These calculated values have been blurred a little, so none is exact

{"compound": "bromellite (BeO)", "system": "vacant beryllium site neighboring a lithium atom occupying a beryllium lattice site (VBe–LiBe)", "method": "approximate HSE06", "remark": "Li_Be–v_Be(+1) can rearrange into a lower defect; Li_Be–v_Be can rearrange into a lower defect", "binding energy (positive if they attract) (Li_Be(0) + v_Be(+1) → Li_Be–v_Be(+1)) [eV]": 0.51}
{"compound": "2H-AlN", "system": "boron atom occupying an aluminum lattice site neighboring a boron atom occupying an aluminum lattice site (BAl–BAl)", "method": "approximate HSE06", "binding energy (positive if they attract) (B_Al(0) + B_Al(+1) → B_Al–B_Al(+1)) [eV]": 0.68}
{"compound": "β-Si3N4", "space_group": "P63/m", "system": "interstitial tin diffusion, net charge 0", "method": "approximate r2SCAN", "migration barrier (along [0 0 1]) [eV]": 0.33}
{"compound": "InGaZnO4", "space_group": "P2/m", "system": "vacant indium site neighboring a zinc-on-gallium antisite (VIn–ZnGa), ordered mixed crystal", "method": "approximate HSE06", "remark": "the host may rearrange around Zn_Ga–v_In(-1); Zn_Ga–v_In can rearrange into a lower defect", "binding energy (positive if they attract) (Fermi level at mid-gap) [eV]": 0.23}
{"compound": "α-quartz SiO2", "space_group": "P3221", "system": "nitrogen atom occupying an oxygen lattice site neighboring a gallium atom occupying a silicon lattice site (NO–GaSi)", "method": "approximate HSE06", "transition level above valence band (-1/-2) [eV]": 5.89}
{"compound": "hafnon (HfSiO4)", "system": "silicon-on-hafnium antisite neighboring a silicon-on-hafnium antisite (SiHf–SiHf)", "method": "approximate HSE06", "remark": "Si_Hf–Si_Hf(+4) may not be converged", "transition level above valence band (+4/+3) [eV]": 0.43}
{"compound": "monoclinic HfO2", "space_group": "P21/c", "system": "lithium in an interstitial position neighboring a lutetium atom occupying a hafnium lattice site (Li(i)–Lu(Hf))", "method": "approximate HSE06", "remark": "some electrons of Lu_Hf–Li_i(-2) may be the host's own; some electrons of Li_i(-1) may be the host's own", "binding energy (positive if they attract) (Lu_Hf(-1) + Li_i(-1) → Lu_Hf–Li_i(-2)) [eV]": 0}
{"compound": "wurtzite GaN", "space_group": "P63mc", "system": "manganese atom occupying a gallium lattice site neighboring an aluminum atom occupying a gallium lattice site (MnGa–AlGa)", "method": "approximate HSE06", "transition level above valence band (+1/0) [eV]": 1.02}
{"compound": "cubic Y2O3", "space_group": "Ia-3", "system": "Al on Y's site next to N on O's site", "method": "approximate HSE06", "binding energy (positive if they attract) (between neutral defects) [eV]": 0.27}
{"compound": "zinc-blende GaP", "space_group": "F-43m", "system": "Te on P's site next to a vacancy of Ga", "method": "approximate HSE06", "remark": "v_Ga can rearrange into a lower defect", "binding energy (positive if they attract) (Te_P(+1) + v_Ga(0) → Te_P–v_Ga(+1)) [eV]": 0.81}
{"compound": "θ-Al2O3", "space_group": "C2/m", "system": "interstitial helium diffusion, net charge 0", "method": "approximate r2SCAN", "migration barrier (along [0 1 0]) [eV]": 0.64}
{"compound": "rock-salt MgO", "system": "hydrogen in an interstitial position neighboring a titanium atom occupying a magnesium lattice site (H(i)–Ti(Mg))", "method": "approximate HSE06", "binding energy (positive if they attract) (Ti_Mg(+1) + H_i(-1) → Ti_Mg–H_i(0)) [eV]": 1.31}